Ta₂C(011̄1)–Pt(001) interface | ML-r2SCAN+rVV10 (remark: this method failed a lab check) | interfacial cleavage energy: 5.07 J/m²
monolayer SnSe2 on Ir(111) | ML-r2SCAN+rVV10 with HSE06 band edges (remark: this method failed a lab check) | electron Schottky barrier: 0.11 eV
SrHg(110) deposited on Y₂SiO₅(111̄) | ML-r2SCAN+rVV10 with HSE06 band edges (remark: this method failed a lab check) | electron Schottky barrier: 1.47 eV
glassy Ag₀.₀₃Se₀.₁₈S₀.₇₉ | ML-r2SCAN+rVV10 (remark: a learned potential made the glass) | Young modulus: 11.7 GPa
Hg₀.₀₆₂₅Zn₀.₇₅Cd₀.₁₈₇₅S₀.₇₅Te₀.₂₅/GeSn (Sn content 6.25%) heterostructure, (110) orientation, at the in-plane lattice constant of GaAs | ML-HSE06 + spin-orbit coupling (remark: this method failed a lab check) | CBO (second layer − the first layer): 0.01 eV
glassy HfLuLiOxNy (Hf:Lu:Li = 81:10:9, O:N = 68:32) | ML-r²SCAN (remark: a learned potential made the glass) | zero-frequency dielectric constant: 21.8
BeSrBa₂O₄ in P2₁/c | ML-r2SCAN+rVV10 | effective mass of electrons: 0.86 m_e
Y3Ni2Ag3 in P-62m, (11-21) surface | ML-r²SCAN | adsorption energy of H₂O calculated with the r²SCAN functional: -0.94 eV
NaGaO₂ (sodium gallate) in I4₁/amd | ML-r²SCAN | electronic part of the relative permittivity at the r²SCAN level: 3.51
ZrMg₆O₈ in Fm3̄m, at 300 kelvin | ML-r²SCAN | phonon thermal conductivity of the isotopically pure crystal: 7.6 W m-1 K-1
Au₂CoLa(1 5 0) surface in Cmcm | ML-r²SCAN | work function φ: 3.58 eV
Cu2GaAl3 in P-4m2, (112) surface | ML-r²SCAN | surface formation energy: 1.32 J/m²